A neutral vacancy on the Sm sublattice (VSm) in AgZn2SmTe4 (space group I-42m) (Sm-rich) was studied in ML-r2SCAN+rVV10, where its formation energy equals 5.68 eV.